Machine-learning estimates, not calculations

At the ML-estimated HSE06 level, P on Si's site next to interstitial vanadium (V, which isn't a vacancy) in β-Si3N4 (P63/m) shows a pair binding energy for (P_Si–vanadium_i)[0] formed from P_Si[−1] + vanadium_i[+1] (> 0 is attractive) of 2.75 eV.

According to ML-r2SCAN, Ta diffusing interstitially in Al2O3 (aluminum oxide) (C2/m) (θ-phase, net charge +5) has a migration barrier of 2.37 eV.

According to ML-HSE06, the Hf–As complex (Hf_Zr–As_O) in monoclinic zirconium dioxide (remark: shallow levels aren't counted) has an E(+1/−1) - E_VBM of 2.45 eV.

According to ML-HSE06, the Fe–Sc complex (Fe_i–Sc_Ti) in rutile titania (remark: shallow levels aren't counted) has an E(+3/+2) - E_VBM of 0.3 eV.

At the ML-HSE06 level, the Ga–B complex (Ga_N–B_N) in h-boron nitride (P63/mmc) shows a pair binding energy for Fermi level at the conduction band minimum (> 0 is attractive) of -1.03 eV.

At the estimated HSE06 level, the Lu–Ga complex (Lu_In–Ga_In) in c-indium(III) oxide shows a pair binding energy for neutral pair from neutral constituents (> 0 is attractive) of 0.02 eV.

According to estimated HSE06, the K–Sc complex (K_i–Sc_Hf) in HfO2 (hafnia) (Pca21) (remark: shallow levels aren't counted) has a donor ionization energy (+1/0) of 5.54 eV.

At the ML-HSE06 level, the F–As complex (F_i–As_Ga) in cubic gallium(III) arsenide (remark: shallow levels aren't counted) shows an acceptor ionization energy (0/−1) of 0.99 eV.

At the surrogate HSE06 level, the O–Al complex (O_i–Al_C) in diamond (carbon) shows a pair binding energy for (Al_C–O_i)[+1] formed from Al_C[+1] + O_i[0] (> 0 is attractive) of 3.23 eV.

According to surrogate HSE06, the Fe–Sr complex (Fe_i–Sr_Sn) in tetragonal rutile stannic oxide has a pair binding energy for (Sr_Sn–Fe_i)[0] formed from Sr_Sn[−2] + Fe_i[+2] (> 0 is attractive) of 2.34 eV.

According to surrogate HSE06, the Ga–W complex (Ga_i–W_Zn) in InGaZnO4 (IGZO) (P2/m) (ordered alloy phase) has a pair binding energy for (W_Zn–Ga_i)[+7] formed from W_Zn[+4] + Ga_i[+3] (> 0 is attractive) of -2.97 eV.

At the ML-estimated r2SCAN level, migration of the Mn_Si–Vac_Si pair in SiC (silicon carbide) (P63mc) (4H, singly negative) shows a migration barrier of 3.93 eV.

According to surrogate HSE06, the Ge–Ca complex (Ge_Zr–Ca_Hf) in ordered Hf0.5Zr0.5O2 (Pc) (ordered alloy phase) has a pair binding energy for (Ca_Hf–Ge_Zr)[−4] formed from Ca_Hf[−2] + Ge_Zr[−2] (> 0 is attractive) of -0.32 eV.

At the estimated HSE06 level, the Na–Ta complex (Na_i–Ta_Al) in 2H-aluminum nitride shows a pair binding energy for (Ta_Al–Na_i)[+3] formed from Ta_Al[+2] + Na_i[+1] (> 0 is attractive) of -0.96 eV.

According to surrogate HSE06, C on Al's site next to Mo on Al's site in rhombohedral LaAlO3 (R-3c) has a pair binding energy for Fermi level in the middle of the gap (> 0 is attractive) of 0.21 eV.

At the surrogate HSE06 level, the H–Ge complex (H_i–Ge_Zn) in sphalerite zinc telluride shows a pair binding energy for neutral pair from neutral constituents (> 0 is attractive) of 1.48 eV.